ML estimates for known or invented materials (not first-principles results)

ML-r2SCAN+rVV10 with HSE06 band edges run on V(110)/PbWO4(101) (scheelite structure) stack finished: n-type Schottky barrier height = 1.17 eV
ML-r2SCAN+rVV10 with HSE06 band edges run on Pb(001) on LiF(001) (rock salt structure) finished: n-type Schottky barrier height = 6.08 eV